According to ML-r2SCAN+U, Nd3Y2Ga5O15 (P-1) (at 300 K) has a phonon frequency below which 90% of the heat is carried of 161 cm-1.

At the ML-r2SCAN level, WSnTi3Ba2N8 (P3m1, trigonal) (at 300 kelvin) shows a phonon frequency below which 90% of the heat is carried of 234 cm-1.

According to ML-r2SCAN, TiMg3Hf2Tm3N9 (C2/m, monoclinic) (at 300 kelvin) has a phonon frequency below which 90% of the heat is carried of 248 cm-1.

At the ML-r2SCAN level, lithium boron nitride (P2_1/c, monoclinic) (at 300 kelvin) shows a phonon frequency below which 90% of the heat is carried of 237 cm-1.